The room-temperature ML-estimated fundamental band gap in InAs₀.₇₈P₀.₂₂ is 0.96 electron volts.
Ga₁.₉Cu₀.₀₄S₂.₉₆ is associated with an ML-estimated band gap of 2.98 eV.
The ML-estimated energy gap of R3m HgGaPSe, for what it's worth, is 1.6 electron-volts.
Nominal ML-estimated band gap of GeGaSe3: 0.96 electronvolts